Properties predicted by machine learning for materials that may not exist.

## Ba4Ga10PtRh10Pb4 [No. 35]
ML-r2SCAN results
plasma frequency: 2.54 eV

## intermetallic Mg6NiZn [No. 187]
ML-r2SCAN results
plasma frequency: 5.44 eV

## silver gold fluoride (Ag8AuF6) [No. 147]
ML-r2SCAN results
plasma frequency: 2.65 eV

## PSe [No. 139]
ML-r2SCAN+rVV10 results
plasma frequency: 4.45 eV

## lanthanum sulfide (La5S8) [No. 82]
ML-r2SCAN+rVV10 results
plasma frequency: 1.14 eV

## scandium nitride (Sc2N) [No. 162]
ML-r2SCAN, from the Fermi surface results
mean plasma frequency: 2.62 eV

## La2Pd [Fm-3m]
ML-r2SCAN results
plasma frequency: 3.73 eV

## Sc2BiP [P63/mmc]
ML-r2SCAN+rVV10 results
plasma frequency: 3.08 eV

## Hf14Al7Cr7CdCo4 [No. 129]
ML-r2SCAN results
plasma frequency: 2.00 eV

## La2F4ZnSn [P-3m1]
ML-r2SCAN results
plasma frequency: 2.81 eV

## TiGa3 [I4/mmm]
ML-r2SCAN results
plasma frequency: 4.68 eV

## Pd7GeP2 [No. 194]
ML-r2SCAN results
plasma frequency: 4.08 eV

## Mn2Pd9Cu [P4/mmm]
ML-r2SCAN results
plasma frequency: 4.83 eV

## Ta2SiMn9 [P4/mmm]
ML-r2SCAN results
plasma frequency: 2.75 eV

## intermetallic TiMnPd6 [No. 123]
ML-r2SCAN results
plasma frequency: 3.90 eV

## Cu3Te2S [C2/m]
ML-r2SCAN results
plasma frequency: 3.26 eV